Surrogate-model predictions

estimated r2SCAN+rVV10 gives P-3m1 Sb2Te(0001) on I4/mcm CuAl2(110) a W_sep of 0.8 J/m^2. estimated r2SCAN+rVV10 predicts that orthorhombic As₂O₅(100) on top of tetragonal TmOI(001) has a W_sep of 0.3 J/m^2. estimated r2SCAN+rVV10 gives Fm-3m Cu(111) on Pm-3m LaZn(100) a W_sep of 2.7 J/m^2. estimated r2SCAN+rVV10 gives I4/m Nb5Te4(100) on I4/mmm NbGa3(101) a W_sep of 1.1 J/m^2. estimated r2SCAN+rVV10 predicts that hexagonal Sr(101̄1) on top of hexagonal PtSn(101̄0) has a W_sep of 2 J/m^2. estimated r2SCAN+rVV10 predicts that Fd-3m NdMg2(111) on R-3m B6P(0001) (remark: this method failed a lab check: work of separation) has a W_sep of 3.3 J/m^2. estimated r2SCAN+rVV10 predicts that cubic LaCd(100) on top of hexagonal WN(101̄2) has a W_sep of 3.2 J/m^2. estimated r2SCAN+rVV10 gives P63/mmc Mg(0001) on R-3m RbLuO2(10-14) (remark: this method failed a lab check: work of separation) a W_sep of 0.4 J/m^2. estimated r2SCAN+rVV10 gives cubic Laves phase YPt₂(111) on top of hexagonal BeO(0001)B (remark: this method failed a lab check: work of separation) a W_sep of 2.9 J/m^2. estimated r2SCAN+rVV10 gives scheelite-type CaZnF₄(001) on top of tetragonal HfO₂(001) a W_sep of 2.3 J/m^2. estimated r2SCAN+rVV10 gives bcc Li(110) on top of cubic BaMoO₃(111) a W_sep of 1.5 J/m^2. estimated r2SCAN+rVV10 predicts that the α-cristobalite-type SiO₂(101)–La(111) interface (remark: this method failed a lab check: a work of adhesion's change between two substrates) has a W_sep of 0.3 J/m^2. estimated r2SCAN+rVV10 predicts that bcc V(110) on top of monoclinic Hf₂Te(100) has a W_sep of 2.8 J/m^2. estimated r2SCAN+rVV10 gives rhombohedral Pt₃Te₄(0001) on top of tetragonal Pr₂O₂Te(101) (remark: this method failed a lab check: work of separation) a W_sep of 0.6 J/m^2. estimated r2SCAN+rVV10 predicts that cubic BaF₂(110) on top of monoclinic PbTi₃O₇(100) has a W_sep of 0.5 J/m^2. estimated r2SCAN+rVV10 predicts that monoclinic Hf₂Te(001) on top of chalcopyrite CaGeN₂(001) (remark: this method failed a lab check: work of separation) has a W_sep of 1.3 J/m^2. estimated r2SCAN+rVV10 predicts that cubic TiIr₃(110) on top of tetragonal NiF₂(110) (remark: this method failed a lab check: work of separation) has a W_sep of 1.4 J/m^2. estimated r2SCAN+rVV10 predicts that hexagonal ZrB₂(0001) on top of trigonal HfSe₂(0001) (remark: this method failed a lab check: work of separation) has a W_sep of 1.9 J/m^2. estimated r2SCAN+rVV10 gives orthorhombic FeAl₃Si₂(100) on top of TaN(112̄0) (P6̄2m) a W_sep of 2.1 J/m^2. estimated r2SCAN+rVV10 predicts that P63/mmc Zn(0001) on Fm-3m SrF2(110) (remark: this method failed a lab check: work of separation) has a W_sep of 0.4 J/m^2. estimated r2SCAN+rVV10 gives hexagonal Ti₂InN(0001) on top of orthorhombic ZnGeN₂(100) (remark: this method failed a lab check: work of separation) a W_sep of 4.1 J/m^2. estimated r2SCAN+rVV10 gives fcc Pb(100) on top of cubic BAs(110) (remark: this method failed a lab check: work of separation) a W_sep of 0.8 J/m^2. estimated r2SCAN+rVV10 gives orthorhombic K₂S₃(100) on top of δ-UO₃(110) a W_sep of 1 J/m^2. estimated r2SCAN+rVV10 predicts that Pm-3m TiRu(110) on R-3m RbLaS2(10-11) (remark: this method failed a lab check: work of separation) has a W_sep of 1.4 J/m^2. estimated r2SCAN+rVV10 predicts that orthorhombic TaVO₅(100) on top of orthorhombic Cs₂Se₃(110) has a W_sep of 0.3 J/m^2. estimated r2SCAN+rVV10 predicts that cubic MgAl₂O₄(110) on top of α-Ge₃N₄(101̄0) has a W_sep of 2.2 J/m^2. estimated r2SCAN+rVV10 predicts that rhombohedral PdCoO₂(011̄2) on top of tetragonal MnO₂(110) (remark: this method failed a lab check: work of separation) has a W_sep of 2.3 J/m^2. estimated r2SCAN+rVV10 gives I4/mmm Y2BiO2(101) on C2/m Nb6C5(11-1) a W_sep of 2 J/m^2. estimated r2SCAN+rVV10 predicts that tetragonal CuAu(001) on top of tetragonal WSi₂(110) has a W_sep of 3.5 J/m^2. estimated r2SCAN+rVV10 gives tetragonal TaO₂(100) on top of tetragonal MoSi₂(001) a W_sep of 1.5 J/m^2. estimated r2SCAN+rVV10 predicts that Cmcm AgCuS(010) on F-43m InP(110) has a W_sep of 0.9 J/m^2. estimated r2SCAN+rVV10 predicts that the KBr(001)–Ag(111) interface (remark: this method failed a lab check: a work of adhesion's change between two substrates) has a W_sep of 0.4 J/m^2.